Estimated by a model fitted to DFT

We ran estimated r2SCAN on mobile interstitial N [-2] in 3C-SiC and found that its activation energy for migration is 2.42 eV.

We ran estimated HSE06 on Al in interstitial configuration in the -1 charge state in ZrO2 (monoclinic) and found that its long-range migration barrier is 2.18 eV.

We ran ML-estimated r2SCAN on interstitial Ge in charge state 0 in ZnO (wurtzite) and found that its activation energy for migration is 0.96 eV.